Machine-learning estimates, not calculations

estimated r2SCAN+rVV10 gives Fm-3m Pt(111) on Ibam Ba2ZnAs2(010) (remark: this method failed a lab check: work of separation) an interfacial work of separation of 1.9 J/m^2.